{"formula": "Cu₂₄Mo₇B", "sg": "#42", "xc": "ML-r2SCAN", "bulk modulus B [GPa]": 189}
{"formula": "HgCd3Te4", "sg": "P-43m", "case": "Te migration by the interstitial mechanism, path: the easiest", "xc": "ML-r2SCAN+rVV10 on a learned potential's paths", "activation barrier for hopping [eV]": 0.22}
{"formula": "NbS₂/1L MoTe₂ junction", "xc": "ML-r2SCAN+rVV10", "work of adhesion W_adh for rigid separation [J/m^2]": 0.37}
{"formula": "Sb₃Pd₄In₂", "sg": "#164", "xc": "ML-r2SCAN", "enthalpy of formation [eV/atom]": -0.39}
{"formula": "Ta₆Ti₂AgIr₃", "sg": "#123", "xc": "ML-PBEsol", "bulk modulus B [GPa]": 226}
{"formula": "NiCa(PO₄)₂", "sg": "#1", "xc": "ML-r2SCAN+U", "bulk modulus B [GPa]": 73}
{"formula": "amorphous Al75As18Mg7 oxide", "xc": "ML-r2SCAN", "remark": "a learned potential made the glass", "predicted E_g including tail states [eV]": 3.75}
{"formula": "calcium metaborate (CaB₂O₄)", "sg": "#56", "case": "(0 1 0) slab, from the bulk band edges", "xc": "ML-r2SCAN", "E_vac − E_VBM [eV]": 6.81}
{"formula": "Zr₈Sb₇Pd", "sg": "#6", "xc": "ML-r2SCAN", "electrical resistivity at 300 K [μΩ·cm]": 69}
{"formula": "interface of β-Al₀.₂₅Ga₁.₇₅O₃ with β-Ga₂O₃ grown on β-Al₀.₂₅In₀.₂₅Ga₁.₅O₃(2̄01)", "xc": "an ML model of a dielectric-dependent hybrid with spin–orbit coupling", "remark": "this method failed a lab check", "band offset CBM(β-Ga₂O₃) − CBM(β-Al₀.₂₅Ga₁.₇₅O₃) [eV]": -0.16}
{"formula": "TiCuFe₂B₂", "sg": "#189", "xc": "ML-r2SCAN", "intraband plasma frequency [eV]": 2.58}
{"formula": "tetragonal BaO₂(110)/tetragonal Ba₂TiSi₂O₈(100) stack", "xc": "ML-r2SCAN+rVV10", "remark": "this method failed a lab check", "ideal work of separation (W_sep) [J/m^2]": 0.75}
{"formula": "F-43m ZnTe(110) on Ia-3 In2O3(110)", "xc": "ML-r2SCAN+rVV10 with HSE06 band edges", "band offset VBM(ZnTe) − VBM(In₂O₃) [eV]": 2.39}
{"formula": "Pb(110)/1L PbI₂ junction", "xc": "ML-r2SCAN+rVV10", "work of adhesion W_adh for rigid separation [J/m^2]": 0.24}
{"formula": "DyPaO4", "sg": "P42/mmc", "xc": "ML-r2SCAN", "low-frequency dielectric constant": 24.0}
{"formula": "Li in Rh at 400 K", "xc": "ML-r2SCAN", "free energy of grain boundary segregation [eV]": -0.31}
{"formula": "amorphous Te₀.₆₁Ga₀.₂₃Si₀.₁₆", "xc": "ML-r2SCAN+rVV10", "remark": "a learned potential made the glass", "ρ [g/cm^3]": 4.84}
{"formula": "Ta2Ni on Si(110)", "xc": "ML-r2SCAN with HSE06 band edges", "remark": "this method failed a lab check", "n-type Schottky barrier [eV]": 0.49}
{"formula": "ordered Lu₂Zr₁.₈₇₅Ti₀.₁₂₅O₇", "sg": "#8", "xc": "ML-r2SCAN", "electron band mass [m₀]": 8.5}
{"formula": "ZnGaGeAs₃(1 1 0) surface", "sg": "#17", "case": "from the bulk band edges", "xc": "ML-r2SCAN+rVV10", "E_vac − E_VBM [eV]": 4.97}
{"formula": "Ti₂O(PO₄)₂", "sg": "#2", "xc": "ML-r2SCAN", "electron band mass [m₀]": 15.1}
{"formula": "Fd-3m C(111) on Cmcm CaPtO3(110)", "xc": "ML-r2SCAN+rVV10 with HSE06 band edges", "band offset VBM(C) − VBM(CaPtO₃) [eV]": -0.36}
{"formula": "YW₄C₅(101̄2) surface", "sg": "#194", "xc": "ML-r2SCAN", "work function φ [eV]": 4.41}
{"formula": "Hf₇ZrSn₄RuRh₇", "sg": "#160", "xc": "ML-r2SCAN", "predicted VBM–CBM gap [eV]": 0.00}